Predictions of a model fitted to DFT for materials that may not exist.

Formula & Symmetry & Method & Remark & Estimated bandgap energy [eV] \\
\hline
trigonal Ac$_2$Sn$_2$Se$_5$ & P$\bar{3}$m1 & ML-HSE06+D3 & - & 1.11 \\
tetragonal MgCdSn$_2$As$_4$ & I$\bar{4}$ & ML-GW (G0W0@r²SCAN) & - & 0.83 \\
Li6MoMn17O48 & C2/m & ML-HSE06 hybrid DFT & - & 0.85 \\
hexagonal KSr(CO$_3$)F & P$\bar{6}$m2 & ML-HSE06 hybrid DFT & - & 5.80 \\
triclinic C$_{10}$H$_{12}$O$_4$N$_2$ & P$\bar{1}$ & ML-HSE06 hybrid DFT & - & 4.02 \\
lead feldspar (PbAl$_2$Si$_2$O$_8$) & C2/c & ML-HSE06 hybrid DFT & - & 5.76 \\
trigonal Sr$_8$Pt$_8$MoTe$_7$O$_{48}$ & P312 & ML-GW (G0W0@r²SCAN) & - & 3.88 \\
orthorhombic SrCeCs$_2$F$_8$ & Pmmm & ML-HSE06 hybrid DFT & - & 4.49 \\
tetragonal NaCe$_5$S$_8$ & I$\bar{4}$ & ML-G0W0 with spin-orbit coupling & - & 1.94 \\
hexagonal Al$_2$Si$_3$O$_9$ & P6$_3$/m & ML-HSE06 hybrid DFT & - & 7.32 \\
tetragonal Sr$_3$CaHf$_4$S$_{12}$ & P4/mmm & ML-HSE06 hybrid DFT & - & 1.50 \\
tetragonal LiCoGe & P4/nmm & ML-HSE06 hybrid DFT & - & 0.00 \\
triclinic C$_{20}$H$_{20}$MnN$_2$O$_8$ & P$\bar{1}$ & ML-HSE06 hybrid DFT & - & 2.78 \\
Cd(VO)2(NO4)2 & P21/c & ML-HSE06 hybrid DFT & - & 3.66 \\
NbAl6Sn3Te3Se & P4/nmm & ML-HSE06 hybrid DFT & - & 0.00 \\
orthorhombic Sc$_3$Te$_2$S & Immm & ML-HSE06 hybrid DFT & - & 0.00 \\
monoclinic Mn$_2$PdRh$_3$Se$_{12}$ & P2$_1$/c & ML-HSE06 hybrid DFT & - & 0.00 \\
LuYCu2O4 & P-3m1 & ML-HSE06 hybrid DFT & - & 3.94 \\
rhombohedral Ca$_2$BN$_2$Cl & R$\bar{3}$m & ML-HSE06 hybrid DFT & - & 4.28 \\
ScTaO4 & Pbcn & ML-GW (G0W0@r²SCAN) & - & 5.80 \\
trigonal Tl$_2$SiTeO$_6$ & P$\bar{3}$1c & ML-HSE06 hybrid DFT & - & 3.18 \\
orthorhombic Y$_3$SeO$_7$ & C222$_1$ & ML-HSE06 hybrid DFT & - & 0.32 \\
orthorhombic Na$_2$LiMg$_2$Br$_7$ & Pmm2 & ML-HSE06 hybrid DFT & - & 5.08 \\
orthorhombic Cu$_2$Pd$_3$O$_8$ & Cmmm & ML-HSE06 hybrid DFT & - & 1.49 \\
Tm8Ru8O27 & P-4m2 & ML-HSE06 hybrid DFT & 4f levels left out & 0.89 \\
tetragonal ZnGa$_2$Te$_3$Se & I$\bar{4}$ & ML-G0W0 with spin-orbit coupling & - & 2.02 \\
orthorhombic TlRb$_{3}$KCs$_{3}$At$_{8}$O$_{24}$ & Pmma, #51 & ML-GW (G0W0@HSE06) & - & 3.06 \\
rhombohedral Ga$_4$SiSnSeS & R3 & ML-DD-RSH-CAM with spin-orbit coupling & - & 1.24 \\
SrB12H12 & P31c & ML-HSE06 hybrid DFT & - & 6.85 \\
K3Ag15IBr17 & P31m & ML-DD-RSH-CAM with spin-orbit coupling & - & 3.48 \\
triclinic C$_6$H$_{10}$FPO$_4$ & P$\bar{1}$ & ML-HSE06 hybrid DFT & - & 6.27 \\
tetragonal Cd$_2$AsCl & I$\bar{4}$2d & ML-HSE06 hybrid DFT & - & 1.42 \\